Machine-learning estimates, not calculations

## Y2BiO2 (001)/ZnGa2O4 (100) interface
ML-predicted r2SCAN+rVV10 results
remark: this method failed a lab check: work of separation
work of separation: 3.43 J/m²

## NdZn (100)/β-W (100) interface
ML-predicted r2SCAN+rVV10 results
work of separation: 3.99 J/m²

## SrMg (110)/NaMgAs (101) interface
ML-predicted r2SCAN+rVV10 results
remark: this method failed a lab check: work of separation
work of separation: 0.79 J/m²

## R-3m AgScO2(11-20) on Pmc21 InGaN2(010) [wurtzite (10-10)]
ML-predicted r2SCAN+rVV10 results
work of separation: 2.09 J/m²

## Ce(111) on WSi2(001) (molybdenum disilicide structure)
ML-predicted r2SCAN+rVV10 results
remark: this method has passed no lab check, and failed one on pairs that react
work of separation: 3.35 J/m²

## RuO2 (101)/Ga (010) interface
ML-predicted r2SCAN+rVV10 results
remark: this method has passed no lab check, and failed one on pairs that react
work of separation: 2.44 J/m²

## graphite-type C (0001)/Hf (0001) interface
ML-predicted r2SCAN+rVV10 results
remark: this method failed its lab check
work of separation: 1.07 J/m²

## RuAl (111)/Hf2Te (001) interface
ML-predicted r2SCAN+rVV10 results
work of separation: 2.79 J/m²

## IrO2 (110)/TaNi2 (112) interface
ML-predicted r2SCAN+rVV10 results
work of separation: 4.87 J/m²

## InP (110)/KPrS2 (10-14) interface
ML-predicted r2SCAN+rVV10 results
work of separation: 0.57 J/m²

## NbTe4 (100)/AgAlTe2 (101) interface
ML-predicted r2SCAN+rVV10 results
remark: this method failed a lab check: work of separation
work of separation: 0.32 J/m²

## CdTe (110)/InP (110) interface
ML-predicted r2SCAN+rVV10 results
work of separation: 0.54 J/m²